Machine-learning estimates, not calculations

ML-estimated HSE06 run on 2H-WS2, Mo occupying one W site directly beside substitutional La on the W site finished: binding energy for all-neutral constituents = 0.03 eV
estimated HSE06 run on bulk 2H-MoS2, Y_Mo-H_i complex finished: fixed-charge binding energy (q = 0) = 0.86 eV
ML-HSE06 run on sinoite (Si2N2O), nearest-neighbor pair of a chlorine interstitial and molybdenum substituting for silicon finished: equilibrium binding energy at mid-gap = 1.21 eV
surrogate HSE06 run on wurtzite AlN (space group P63mc), Mn substituting for Al next to a Ni_Al substitution finished: complex binding energy for total charge 0 = 0.59 eV
estimated HSE06 run on α-quartz SiO2, nearest-neighbour pair of C at a site normally held by O and an empty Si lattice site finished: binding energy (positive if they attract) (C_O(+2) + v_Si(0) → C_O–v_Si(+2)) = 10.2 eV
surrogate HSE06 run on cuprite Cu2O, complex of Br substituting for O and a Na atom occupying a Cu site finished: fixed-charge binding energy (q = +1) = 0.24 eV
surrogate HSE06 run on wurtzite GaN (space group P63mc), nearest-neighbour configuration of the N interstitial and substitutional Re on the Ga site finished: neutral binding energy = 2.03 eV
surrogate HSE06 run on hexagonal La2O3, extra K atom between lattice sites and Mn occupying one La site side by side finished: defect-pair binding energy for Mn_La(+2) + K_i(+1) → Mn_La–K_i(+3) = 0.24 eV
ML-estimated HSE06 run on silicon, carbon on the silicon site paired with phosphorus substituting for silicon finished: association energy for C_Si(0) + P_Si(+1) + 2 e⁻ → C_Si–P_Si(-1) = 0.17 eV
surrogate HSE06 run on bixbyite In2O3 (space group Ia-3), nearest-neighbour pair of the Zr_In substitutional defect and a single La atom replacing In finished: binding energy (positive if they attract) (between neutral defects) = 0.12 eV
ML-HSE06 run on polar orthorhombic HfO2, N on O's site next to interstitial Fe finished: binding energy with the Fermi level at the conduction band's bottom = 0.01 eV
ML-estimated HSE06 run on β-Si3N4, Sb on Si's site next to Ti on Si's site finished: association energy for Sb_Si(-1) + Ti_Si(-2) → Sb_Si–Ti_Si(-3) = -0.32 eV
ML-HSE06 run on zinc-blende ZnS, extra, interstitial H atom next to a Ni_i interstitial finished: binding energy at E_F = the valence band's top = -0.88 eV
ML-estimated HSE06 run on rock-salt MgO, B on Mg's site next to interstitial N finished: defect-pair binding energy for B_Mg(+1) + N_i(+2) → B_Mg–N_i(+3) = 1.62 eV
surrogate HSE06 run on zinc-blende GaP, Sb substituting for Ga next to a vacancy on the Ga sublattice finished: binding energy for E_F pinned at the valence band's top = 0.53 eV
ML-predicted HSE06 run on Hf0.5Zr0.5O2 in hafnia's polar orthorhombic form, with Hf and Zr in alternate (001) planes, Mg on Zr's site next to a vacancy of Zr finished: complex binding energy, Mg_Zr(-1) + v_Zr(0) → Mg_Zr–v_Zr(-1) = 1.24 eV